NiRhAuSn [F-43m]; ML-DFT-r2SCAN; modulus of elasticity in shear 26 GPa
C4H6SrN6O8P2 [P21/c]; ML-r2SCAN+rVV10; modulus of elasticity in shear 16 GPa